Rough figures, taken from calculations and perturbed at random

3C-SiC [F-43m], O occupying one C site as a nearest neighbour of one C atom in place of a host Si atom by approximate HSE06 (remark: at or just beyond a band edge in HSE06) => energy of the +1/0 transition above the valence band top 2.31 eV
zinc-blende BAs, nearest-neighbor pair of interstitial hydrogen and an arsenic atom occupying a boron site by approximate HSE06 => transition level for 0/-1 relative to the VBM 2.03 eV
zinc-blende AlAs, Be_Al substitution next to a vacancy on the As site by approximate HSE06 => ε(0/-1) referenced to the valence band edge 1.64 eV
orthorhombic Si2N2O, Si vacancy by approximate HSE06 (remark: a lower state of v_Si(+1) may be missing; v_Si can rearrange into a lower defect) => ε(+1/0) referenced to the valence band edge 1.08 eV
wurtzite AlN, B on the Al sublattice immediately neighbouring an extra N atom between lattice sites by approximate HSE06 => ε(+1/0) above the valence band maximum 1.54 eV
monoclinic HfO2, Al on Hf's site next to Ba on Hf's site by approximate HSE06 (remark: the host may rearrange around Al_Hf–Ba_Hf(0); the host may rearrange around Al_Hf–Ba_Hf(-1)) => (0/-1) level measured from the valence band maximum 0.67 eV
monoclinic ZrO2, C on O's site next to Si on Zr's site by approximate HSE06 (remark: the host may rearrange around C_O–Si_Zr(+6); C_O–Si_Zr(+6) may not be converged) => E(+6/+4) − E_VBM 2.03 eV
α-Al2O3 [R-3c], one F atom in place of a host O atom next to H at an interstitial site by approximate HSE06 (remark: a lower state of F_O–H_i(+3) may be missing) => transition level above valence band (+3/+2) 0.3 eV
β-Si3N4, complex of the C_N substitutional defect and one B atom in place of a host Si atom at nearest-neighbour separation by approximate HSE06 => E(+2/+1) − E_VBM 0.18 eV
rhombohedral LaAlO3, complex of Sr at a site normally held by La and a vacant La site at nearest-neighbour separation by approximate HSE06 => ε(-3/-4) referenced to the valence band edge 0.67 eV
zircon-type HfSiO4, 1NN complex of one N atom in place of a host O atom with Al substituting for Si by approximate HSE06 (remark: the host may rearrange around Al_Si–N_O(+2)) => E(+3/+2) − E_VBM 2.42 eV
h-BN [P63/mmc], complex of a Be_B substitution and beryllium substituting for boron by approximate HSE06 => -1/-2 thermodynamic level (from VBM) 2.6 eV
β-Ga2O3, Hf on Ga's site next to Sn on Ga's site by approximate HSE06 (remark: at or just beyond a band edge in HSE06) => ε(+2/0) referenced to the valence band edge 4.23 eV
wurtzite GaN [P63mc], O-on-N substitution immediately neighbouring a vacancy on the Ga sublattice by approximate HSE06 => 0/-1 ionization level above the VBM 1.22 eV
InGaZnO4 [P2/m], Zn vacancy next to a vacant Zn site, an ordered alloy by approximate HSE06 (remark: v_Zn–v_Zn(0) can rearrange into a lower defect; v_Zn–v_Zn can rearrange into a lower defect) => thermodynamic charge transition level (0/-1) from the valence band 1.46 eV
quartz (SiO2) [P3221], Mg_Si-K_i complex by approximate HSE06 => 0/-1 thermodynamic level (from VBM) 2.68 eV